Estimated by a model fitted to DFT

tetragonal GeO<sub>2</sub>(110) grown on RbCaF<sub>3</sub>(110)
functional: surrogate r²SCAN+rVV10
work of separation: 1.69 J/m²

In(001) grown on LaCuO<sub>3</sub>(01-12)
functional: surrogate r²SCAN+rVV10
work of separation: 3.36 J/m²

NbIr<sub>3</sub>(100) grown on Nb<sub>2</sub>Se(001)
functional: surrogate r²SCAN+rVV10
work of separation: 2.78 J/m²

Mg<sub>2</sub>SiO<sub>4</sub>(100) grown on Sr<sub>3</sub>P<sub>4</sub>(010)
functional: surrogate r²SCAN+rVV10
work of separation: 0.94 J/m²

In<sub>4</sub>Te<sub>3</sub>(010) grown on SnTe(100)
functional: surrogate r²SCAN+rVV10
work of separation: 0.27 J/m²

Be<sub>2</sub>C(111) grown on Li<sub>2</sub>Te(111)
functional: surrogate r²SCAN+rVV10
work of separation: 0.34 J/m²

InSe(0001) [P6<sub>3</sub>/mmc] grown on CaSO<sub>4</sub>(001)
functional: surrogate r²SCAN+rVV10
work of separation: 0.22 J/m²

CuAu<sub>3</sub>(110) grown on Ba<sub>3</sub>MgNb<sub>2</sub>O<sub>9</sub>(11-20)
functional: surrogate r²SCAN+rVV10
remark: this method failed a lab check: work of separation
work of separation: 1.21 J/m²

TaMoN(001) grown on TiO<sub>2</sub>(100) [P4<sub>2</sub>/mnm]
functional: surrogate r²SCAN+rVV10
remark: this method failed a lab check: work of separation
work of separation: 1.86 J/m²

Ti(0001)/anti-CdI2-type Ta<sub>2</sub>C(01−12)
functional: surrogate r²SCAN+rVV10
remark: this method has passed no lab check, and failed one on pairs that react
work of separation: 4.39 J/m²

PdCoO<sub>2</sub>(0001) grown on HfSi(001)
functional: surrogate r²SCAN+rVV10
work of separation: 4.85 J/m²

K(110)/orthorhombic perovskite-type YAlO<sub>3</sub>(010)
functional: surrogate r²SCAN+rVV10
remark: this method failed a lab check: a work of adhesion's change between two substrates
work of separation: 1.48 J/m²

MnPd(001) grown on YMg(100)
functional: surrogate r²SCAN+rVV10
work of separation: 2.96 J/m²

Th(100) grown on LaMg(110)
functional: surrogate r²SCAN+rVV10
work of separation: 1.76 J/m²

PtGe<sub>2</sub>(101) grown on NaRhO<sub>2</sub>(10-14)
functional: surrogate r²SCAN+rVV10
remark: this method failed a lab check: work of separation
work of separation: 1.92 J/m²

ThSe(100) grown on GaS(0001)
functional: surrogate r²SCAN+rVV10
remark: this method failed a lab check: work of separation
work of separation: 0.58 J/m²

Lu(0001) grown on Ho(10-11)
functional: surrogate r²SCAN+rVV10
work of separation: 2.42 J/m²

P63/mmc Co(10-11) on I4/mmm Rb2CaH4(001)
functional: surrogate r²SCAN+rVV10
remark: this method failed a lab check: work of separation
work of separation: 0.86 J/m²

NiSb(10-10) grown on Ti<sub>3</sub>SiC<sub>2</sub>(0001)
functional: surrogate r²SCAN+rVV10
work of separation: 3.06 J/m²

Ho(10-10) grown on Ir<sub>3</sub>Si<sub>4</sub>(100)
functional: surrogate r²SCAN+rVV10
work of separation: 4.17 J/m²

YB<sub>12</sub>(100) grown on Sr(0001)
functional: surrogate r²SCAN+rVV10
work of separation: 2.26 J/m²

NbTe<sub>2</sub>(20-1) grown on MgPSe<sub>3</sub>(0001)
functional: surrogate r²SCAN+rVV10
remark: this method failed a lab check: work of separation
work of separation: 0.3 J/m²

Cu(100) grown on rhombohedral GeTe(11-20)
functional: surrogate r²SCAN+rVV10
remark: this method failed a lab check: work of separation
work of separation: 1.6 J/m²

rhombohedral Ga<sub>2</sub>O<sub>3</sub>(0001) grown on Sb<sub>2</sub>Te<sub>2</sub>Se(0001)
functional: surrogate r²SCAN+rVV10
work of separation: 0.41 J/m²

Ti<sub>2</sub>AlN(0001) grown on HgIn(01-12)
functional: surrogate r²SCAN+rVV10
work of separation: 3.18 J/m²

PtIn<sub>2</sub>(110) grown on NbAs(001)
functional: surrogate r²SCAN+rVV10
work of separation: 3.06 J/m²

SnF<sub>4</sub>(001) grown on Ge(110)
functional: surrogate r²SCAN+rVV10
work of separation: 0.76 J/m²

Pt<sub>3</sub>Si(11-1) grown on SrHg(100)
functional: surrogate r²SCAN+rVV10
work of separation: 2.7 J/m²

Ti<sub>3</sub>AlN(110) grown on ZnGa<sub>2</sub>O<sub>4</sub>(110)
functional: surrogate r²SCAN+rVV10
remark: this method failed a lab check: work of separation
work of separation: 3.47 J/m²

R-3 MgPdF6(01-12) on Cmc21 Si2N2O(100)
functional: surrogate r²SCAN+rVV10
work of separation: 2.51 J/m²

Al(110) grown on Fe<sub>4</sub>N(110)
functional: surrogate r²SCAN+rVV10
work of separation: 4.63 J/m²

Cu<sub>3</sub>Sn(001) grown on Fe(110)
functional: surrogate r²SCAN+rVV10
work of separation: 3.12 J/m²